Estimates for ideal, clean interfaces

surrogate r²SCAN+rVV10 run on Fm-3m Co2MnSi(111) on R-3m TlErS2(0001) (remark: this method failed a lab check: work of separation) finished: W_sep = 1.1 J/m2
surrogate r²SCAN+rVV10 run on ThSe(100) on an YSF(10-10) substrate (remark: this method failed a lab check: work of separation) finished: W_sep = 0.6 J/m2
surrogate r²SCAN+rVV10 run on Al3Sc(111) in contact with ZnO(11−20) (remark: this method failed a lab check: a work of adhesion's change between two substrates) finished: W_sep = 2 J/m2
surrogate r²SCAN+rVV10 run on Nb4AlC3(0001) on an Ir(100) substrate finished: W_sep = 6.7 J/m2
surrogate r²SCAN+rVV10 run on MgAu(100) on a BiScO3(010) substrate (remark: this method failed a lab check: work of separation) finished: W_sep = 2.3 J/m2
surrogate r²SCAN+rVV10 run on I4/mmm WSi2(101) on P-62m CaAgP(10-10) (remark: this method failed a lab check: work of separation) finished: W_sep = 2 J/m2
surrogate r²SCAN+rVV10 run on P-3m1 Ag2F(01-11) on Immm V3B4(001) finished: W_sep = 3 J/m2
surrogate r²SCAN+rVV10 run on Pt2Ge(10-10) on a t-HfO2(100) substrate (remark: this method failed a lab check: work of separation) finished: W_sep = 1.2 J/m2